# Surrogate-model predictions (not simulated directly)

Formula & Symmetry & Functional & Spin polarisation of current [%] \\
\hline
CoP (cobalt monophosphide) & Pnma & ML-DFT-r2SCAN & 38 \\
YRu4Zn2Ge & P4/mmm & ML-DFT-r2SCAN & 15 \\
Cr₂RhSi & P4/mmm & ML-DFT-r2SCAN & 4 \\
AgTi4Fe8 & R-3m & ML-DFT-r2SCAN & 39 \\